Surrogate-model predictions for real and hypothetical materials

According to ML-r2SCAN+U, MgMnFe4O8 [F-43m, No. 216] has a vibrational free energy F_vib at T = 50 K of 67 meV/atom.